Surrogate-model predictions

- α-quartz SiO2, Al_Si-Be_Si pair: surrogate HSE06 charge-neutral pair binding energy 1.42 eV
- monoclinic HfO2 (P21/c), interstitial H next to interstitial Ni: surrogate HSE06 (remark: shallow levels aren't counted) ε(+3/+2) referenced to the valence band edge 2.08 eV
- 4H-SiC, Ge on Si's site next to interstitial H: ML-predicted HSE06 binding energy in the neutral charge state 0.01 eV
- HfZrO4 (Pc), P-on-Zr substitution as a nearest neighbour of a single Si atom replacing Hf, an ordered alloy: ML-estimated HSE06 binding energy at E_F = the conduction band's bottom -0.6 eV
- AlN (P63mc), +3 state of interstitial Mn atoms, wurtzite: surrogate HSE06 migration barrier 2.23 eV
- diamond-cubic Ge (Fd-3m), one As atom in place of a host Ge atom in the first coordination shell of Co occupying one Ge site: surrogate HSE06 binding energy (positive if they attract) (Fermi level at the valence band's top) 0.28 eV
- zinc-blende InP, rhenium on the indium site beside phosphorus replacing an indium atom: ML-estimated HSE06 binding energy (positive if they attract) (Fermi level at the valence band's top) -0.97 eV
- zinc-blende GaAs, Ge occupying one Ga site in the first coordination shell of a single S atom replacing As: estimated HSE06 charge-neutral pair binding energy 0.26 eV
- beta-Si3N4, S replacing a N atom paired with a Fe atom at an interstitial site: estimated HSE06 binding energy for S_N(-1) + Fe_i(0) → S_N–Fe_i(-1) 1.16 eV
- InGaZnO4 (P2/m), Be on the Ga site next to Se on the O site, an ordered alloy: ML-predicted HSE06 (remark: shallow levels aren't counted) +1/0 charge-state transition energy above the VBM 1.41 eV
- zinc-blende BAs, interstitially diffusing Mo carrying total charge 0: ML-estimated HSE06 activation energy for migration 1.96 eV
- monoclinic ZrO2, F_i interstitial beside substitutional Zr on the O sublattice: ML-predicted HSE06 (remark: shallow levels aren't counted) depth of the -2/-3 level below the CBM 0.02 eV
- diamond, complex of Mo substituting for C and Ti at a C site: estimated HSE06 Fermi-level-dependent binding energy at the valence band's top 0.67 eV
- rhombohedral LaAlO3, Hf_Al-Ta_La pair: ML-predicted HSE06 binding energy (positive if they attract) (Hf_Al(+1) + Ta_La(-1) → Hf_Al–Ta_La(0)) 0.58 eV
- tetragonal SrTiO3, Al on Ti's site next to Mg on Sr's site: ML-predicted HSE06 (remark: shallow levels aren't counted) transition level for +1/-1 relative to the VBM 0.45 eV
- Y3Al5O12 (Ia-3d), mobile interstitial Ga carrying total charge +3, garnet: ML-predicted r2SCAN activation energy for migration 0.86 eV
- zinc-blende ZnTe, He on interstitial sites with charge 0: ML-predicted r2SCAN activation energy for migration 0.62 eV
- α-Al2O3, Be_Al-Cl_O pair: surrogate HSE06 binding energy evaluated at the conduction band's bottom 0.9 eV
- rutile SnO2, Cl occupying one O site directly beside Na at a site normally held by Sn: surrogate HSE06 binding energy for Cl_O(+1) + Na_Sn(-1) → Cl_O–Na_Sn(0) 2.04 eV
- bulk hexagonal BN, substitutional Re on the B site directly beside Al at a site normally held by B: ML-HSE06 energy released by the reaction Al_B(0) + Re_B(0) → Al_B–Re_B(0) 0.67 eV
- ZrSiO4 (I41/amd), migration of interstitial sulfur, zircon-type, charge -2: estimated r2SCAN migration barrier 0.36 eV
- sinoite (Si2N2O), nearest-neighbor pair of O replacing a Si atom and Ag replacing a Si atom: ML-estimated HSE06 neutral binding energy 2.63 eV
- 2H-MoS2 (P63/mmc), Y occupying one Mo site in the first coordination shell of substitutional P on the Mo site: ML-HSE06 pair binding energy (P_Mo(-1) + Y_Mo(-2) → P_Mo–Y_Mo(-3)) -0.22 eV
- zinc-blende SiGe (F-43m), nearest-neighbor pair of a K atom occupying a Ge site and a Bi atom occupying a Si site, an ordered alloy: ML-HSE06 binding energy of the pair in charge state -1 1.23 eV